At the ML-r2SCAN+rVV10 with HSE06 band edges level, P63/mmc Cd(10-10) on P-3m1 Ge2Sb2Te5(0001) (remark: this method failed a lab check) shows an n-type SBH of -0.12 eV. According to ML-HSE06+SOC, the Mg<sub>0.125</sub>Cd<sub>0.875</sub>S/In<sub>0.375</sub>Ga<sub>0.625</sub>As<sub>0.3125</sub>P<sub>0.6875</sub> heterojunction, strained to InP (001) (remark: this method failed a lab check) has a conduction band offset E<sub>c</sub>(In<sub>0.375</sub>Ga<sub>0.625</sub>As<sub>0.3125</sub>P<sub>0.6875</sub>) − E<sub>c</sub>(Cd<sub>0.875</sub>Mg<sub>0.125</sub>S) of 0.16 eV. According to ML-r2SCAN+rVV10, amorphous Zn<sub>21.6</sub>Pb<sub>18.6</sub>Y<sub>10</sub>O<sub>38.8</sub>N<sub>11</sub> (remark: a learned potential made the glass) has a Young's modulus of 56 GPa. At the ML-DFT (r2SCAN) level, FeNi on an a-HfSiO<sub>4</sub> substrate (remark: a learned potential made the glass) shows a work of separation W<sub>sep</sub> without relaxation of 1.16 J m-2. According to ML-r2SCAN+rVV10, amorphous Si<sub>21.9</sub>B<sub>15.9</sub>Hf<sub>2</sub>O<sub>37.3</sub>N<sub>22.9</sub> (remark: a learned potential made the glass) has a formation energy per atom (E<sub>form</sub>) of -2.08 eV atom⁻¹. According to an ML model of a dielectric-dependent hybrid+SOC, the β-Ga<sub>0.5</sub>Al<sub>1.5</sub>O<sub>3</sub>/β-AlGa<sub>0.75</sub>In<sub>0.25</sub>O<sub>3</sub> heterojunction, strained to β-Al<sub>1.5</sub>Ga<sub>0.5</sub>O<sub>3</sub> (−201) (remark: this method failed a lab check) has a valence band offset E<sub>v</sub>(β-Al<sub>1.5</sub>Ga<sub>0.5</sub>O<sub>3</sub>) − E<sub>v</sub>(β-AlIn<sub>0.25</sub>Ga<sub>0.75</sub>O<sub>3</sub>) of -0.43 eV. According to ML-DD-RSH-CAM, a Va<sub>F</sub> center in TiSiOF<sub>6</sub> (space group #2) (remark: further charges may be stable) has a (0/-1) defect level above the top of the valence band of 8.59 eV. According to ML-DFT (r2SCAN), the yttrium indium oxide Y<sub>3</sub>InO<sub>6</sub> (space group #12) has an average linear thermal expansivity at T = 300 K of 6.7 ×10⁻⁶ K⁻¹.